Estimated by a model fitted to DFT

Calculations on As on Si's site next to Ta on Si's site in 4H-SiC [P63mc] with surrogate HSE06 yield a binding energy (positive if they attract) (between neutral defects) of 0.79 eV.
With ML-estimated HSE06, we obtain for the (P$_\text{Si}$–Cr$_\text{i}$) defect complex in beta-trisilicon tetranitride [P6$_{3}$/m] a binding energy (positive if they attract) (P_Si(+1) + Cr_i(+2) → P_Si–Cr_i(+3)) of -1.25 eV.
With estimated HSE06, we obtain for the (N$_\text{S}$–Si$_\text{S}$) defect complex in 2H-molybdenum(IV) sulfide [P6$_{3}$/mmc] a binding energy (positive if they attract) (Fermi level at the valence band's top) of 0.82 eV.
With ML-estimated HSE06, we obtain for the (Sr$_\text{Ga}$–V$_\text{Ga}$) defect complex in β-gallia a binding energy (positive if they attract) (Sr_Ga(-1) + v_Ga(0) → Sr_Ga–v_Ga(-1)) of 1.41 eV.
Calculations on the (Fe$_\text{Ga}$–Re$_\text{Ga}$) defect complex in GaN (gallium mononitride) with surrogate HSE06 yield a binding energy (positive if they attract) (Fermi level at the valence band's top) of 0.03 eV.
Calculations on the (As$_\text{Hf}$–N$_\text{O}$) defect complex in monoclinic hafnium dioxide [P2$_{1}$/c] with estimated HSE06 yield a binding energy (positive if they attract) (As_Hf(+1) + N_O(+5) → As_Hf–N_O(+6)) of -0.01 eV.
Calculations on interstitial Si next to interstitial vanadium (V, which isn't a vacancy) in diamond cubic Si [Fd-3m] with ML-estimated HSE06 yield a binding energy (positive if they attract) (Si_i(0) + vanadium_i(+1) → Si_i–vanadium_i(+1)) of 2.25 eV.
With ML-predicted HSE06, we obtain for Hf on Al's site next to Mn on Al's site in wurtzite AlN [P63mc] a binding energy (positive if they attract) (Hf_Al(+1) + Mn_Al(-1) → Hf_Al–Mn_Al(0)) of 0.75 eV.